Estimated by a model fitted to DFT

orthorhombic antiperovskite Ba3GeO (010)/tetragonal BaO2 (001) / surrogate r2SCAN+rVV10 / interface separation energy: 0.75 J/m^2
TiSi2 (010) (Cmcm)/pyrochlore Ca2Nb2O7 (110) / surrogate r2SCAN+rVV10 (remark: this method failed a lab check: work of separation) / interface separation energy: 1.85 J/m^2
cubic RhSi (100)/tetragonal BiOF (001) / surrogate r2SCAN+rVV10 (remark: this method failed a lab check: work of separation) / interface separation energy: 0.59 J/m^2
orthorhombic PbO (100)/hexagonal LiO (0001) / surrogate r2SCAN+rVV10 / interface separation energy: 0.47 J/m^2
orthorhombic Zr2Se (100)/cubic RuAl (110) / surrogate r2SCAN+rVV10 / interface separation energy: 2.56 J/m^2
tetragonal V8N (110)/cubic VH2 (110) / surrogate r2SCAN+rVV10 / interface separation energy: 4.46 J/m^2
Sr (001)/MnP-type NiSi (111) interface / surrogate r2SCAN+rVV10 (remark: this method has passed no lab check, and failed one on pairs that react) / work of interfacial separation per unit area: 1.88 J/m^2
tetragonal TmOI (001)/monoclinic LaTaO4 (100) / surrogate r2SCAN+rVV10 / interface separation energy: 0.38 J/m^2
cubic CaS (100)/tetragonal ZnSiAs2 (100) / surrogate r2SCAN+rVV10 / interface separation energy: 0.32 J/m^2
B27-TiB (001)/cubic LaSe (100) / surrogate r2SCAN+rVV10 / interface separation energy: 1.99 J/m^2
I-4 Zr3Te(100) on P21/m ZrTe3(001) / surrogate r2SCAN+rVV10 / interface separation energy: 2.06 J/m^2
cubic YPd3 (111)/trigonal TiTe2 (0001) / surrogate r2SCAN+rVV10 / interface separation energy: 1.48 J/m^2